# Output of a DFT surrogate for known or invented materials (not simulated directly)

Calculations on Pr2C2O5S2 (I4/mmm) (at 300 K) with ML-r²SCAN yield an isotopically pure lattice thermal conductivity of 3.06 W/(m K). With ML-r²SCAN, we obtain for Ag3Rh9GeB2 (P-3m1) a plasma frequency of 3.79 eV. Calculations on the TiSe/6H-SiC(000-1) metal-semiconductor junction with ML-r2SCAN with HSE06 band edges (remark: this method failed a lab check) yield a barrier height Φ_Bn of 1.24 eV. With ML-r²SCAN, we obtain for an isolated Ta impurity in Cu a heat of solution ΔH_sol from the pure element of 1.39 eV. With ML-r²SCAN, we obtain for Pd3Se4 (331) (Fd-3m, No. 227) a ΔE_CO* (r2SCAN) of -1.06 eV. Calculations on single-layer ZrNCl supported on ZrSiS with ML-r2SCAN+rVV10 with HSE06 band edges (remark: this method failed a lab check) yield a barrier height Φ_Bn of 0.34 eV. Calculations on Y12In3Cu (P4/mmm, No. 123) with ML-r²SCAN yield a plasma frequency of 2.14 eV. With ML-HSE06+SOC, we obtain for an In0.375Ga0.625As0.25Sb0.75/Ge heterostructure (substrate: InAs0.8125Sb0.1875(001)) (remark: this method failed a lab check) a hole barrier from the first layer into the second layer of -0.33 eV.